Rough figures, taken from calculations and perturbed at random

We ran approximate HSE06 on a complex of substitutional aluminum on the silicon sublattice and nitrogen replacing a carbon atom in 3C-SiC (remark: Al_Si(0) may not be converged) and found that its binding energy with pair and constituents neutral is 3.06 eV.

When the nearest-neighbour pair of a single Sr atom replacing Hf and Y at a site normally held by Hf in polar orthorhombic HfO2 in Pca21 is calculated with approximate HSE06, the binding energy (positive if they attract) (Sr_Hf(0) + Y_Hf(-1) → Sr_Hf–Y_Hf(-1)) is 0.16 eV.